compound & space group & system & theory & result \\
\hline
Al$_2$Si$_2$O$_7$ & C2/c & (11$\bar{1}$) slab & an ML model of the study of adsorption in HSE06+D4 (starting from r²SCAN's structures) & OH adsorption energy (HSE06+D4) 1.5 eV \\
EuRhH$_3$ & Pm$\bar{3}$m & (110) slab & ML-RPBE & RPBE ΔE$_{ads}$(*S) -1.3 eV \\